formula, space group, case, method, remark, result
SiCrSnO6, P42nm, -, ML-r2SCAN and PBEsol+U, -, static dielectric constant 25.8
indium monotelluride (InTe), "C2/m, No. 12", "bismuth incorporated on the tellurium sublattice, growth conditions giving the lowest defect formation energy", ML-r2SCAN+rVV10 with HSE06 band edges, further charges may be stable, formation energy with Fermi level in mid gap 0.48 eV